## trigonal La2SeSO9 [P31m, #157]
ML-hybrid DFT (HSE06) results
optical dielectric constant: 2.93

## P4/mmm SrNb4O6(001) on Fm-3m PbS(100)
ML-r²SCAN+rVV10 with HSE06 band edges results
remark: this method failed a lab check
φBn: -0.66 eV

## trigonal K3RbSc12Hf8N24 [P-3m1, #164]
ML-DFT (r2SCAN) results
bulk modulus K: 170 GPa

## amorphous silicon yttrium tantalum oxynitride (Si0.38Y0.37Ta0.25O1.34N0.4)
ML-DFT (r2SCAN) results
remark: a learned potential made the glass
ΔEf: -2.78 eV/atom

## amorphous Ge12Sb12Se29Te47
ML-r²SCAN+rVV10 results
remark: a learned potential made the glass
density (d): 5.23 g/cm3

## Mn2TeSe [I-42d]
ML-r²SCAN+rVV10 results
average linear thermal expansion coefficient at room temperature: 4.1 ppm/°C

## monoclinic BiSi2As3 [C2/m, #12], Va(Si) defect
ML-r²SCAN+rVV10 with HSE06 band edges results
remark: further charges may be stable
acceptor ionization energy (0/1-): 0.39 eV

## magnesium in titanium at 550 K
ML-DFT (r2SCAN) results
ΔG_seg (bulk → GB): -0.17 eV

## amorphous As20Te64S16
ML-DFT (r2SCAN) results
remark: a learned potential made the glass
static dielectric constant ε0: 27.6

## BaCoIn6 [P4/mmm], (102) surface
ML-DFT (r2SCAN) results
electron work function: 3.82 eV

## Cr (110) deposited on β-silicon nitride-type Si3N4 (10−10)
ML-r²SCAN+rVV10 results
remark: this method failed a lab check
W_sep: 3.30 J/m2

## amorphous Mg46As28Ti13La13 oxynitride with 31% N
an ML model of a learned potential results
mass per unit volume: 4.18 g/cm3

## Rb2CdCl4 [I4/mmm], Ni on Cd's site
ML-hybrid DFT (HSE06) results
remark: further charges may be stable
acceptor ionization energy (0/1-): 3.67 eV

## tetragonal Fe5Si2B(100) surface [I4/mcm, #140]
ML-DFT (r2SCAN) results
electron work function: 4.54 eV

## BiScO3/SrHfO3 interface, (001) orientation, at the in-plane lattice constant of SrTiO3
an ML model of a dielectric-dependent hybrid with spin–orbit coupling results
remark: this method failed a lab check
conduction-band offset (SrHfO3 minus BiScO3): 1.49 eV

## monoclinic NbCrSi4(100) surface [C2/m, #12]
an ML model of the study of adsorption in HSE06 (starting from r²SCAN's structures) results
chlorine adsorption energy calculated with the HSE06 hybrid functional: -1.35 eV

## Ta21Nb42Zn5Pt8 [I-42m], (101) surface
ML-RPBE results
RPBE-calculated adsorption energy E_ads for OOH: 1.88 eV

## CsNdGe2S8 [Pm]
ML-r²SCAN+rVV10 results
conduction-band effective mass: 1.03 mₑ

## tetragonal Rb2EuBeBi2 [P-4m2, #115]
ML-hybrid DFT (HSE06) results
predicted Eg: 0.99 eV

## cubic MnAl2CdCo5S12 [F-43m, #216]
ML-DFT (r2SCAN) results
remark: without LO-TO splitting
maximum zone-center phonon frequency (no LO-TO splitting): 431 cm^-1

## Re (10-10) deposited on CaMg2Bi2 (0001)
ML-r²SCAN+rVV10 with HSE06 band edges results
remark: this method failed a lab check
φBn: 0.45 eV

## CaBi2/AlSb (001) Schottky contact
ML-DFT (r2SCAN) results
interfacial energy σ: -0.17 J/m2

## tetragonal LaCa2H7 [P4_12_12, #92]
ML-DFT (r2SCAN) results
static dielectric constant κ: 15.0

## tetragonal MgTiPd2Sb2 [I-42d, #122]
ML-HSEsol results
static dielectric constant κ: 23.7

## a-Ti0.69B0.2La0.11O1.85
ML-r²SCAN+rVV10 results
remark: a learned potential made the glass
density (d): 4.00 g/cm3

## FeMo2O5 [Ama2]
ML-DFT (r2SCAN) results
optical dielectric constant: 10.0

## orthorhombic Pa2FeHgSe2O12 [Pmn2_1, #31]
ML-DFT (r2SCAN) results
effective mass of a hole (m*h): 26.6 mₑ

## rhombohedral Er3Tm9Cd4Ru16(01-18) surface [R-3m, #166]
ML-DFT (r2SCAN) results
electron work function: 3.68 eV

## hexagonal Sc4AsTe3(10-12) surface [P6_3/mmc, #194]
ML-DFT (r2SCAN) results
electron work function: 3.20 eV

## magnesium in nickel at 800 K
ML-DFT (r2SCAN) results
ΔG_seg (bulk → GB): -0.55 eV

## a-Te0.66Ta0.18Si0.16
ML-DFT (r2SCAN) results
remark: a learned potential made the glass
static dielectric constant ε0: 16.8

## orthorhombic SnMnIn2 [Pna2_1, #33]
ML-r²SCAN+rVV10 results
predicted Eg: 0.00 eV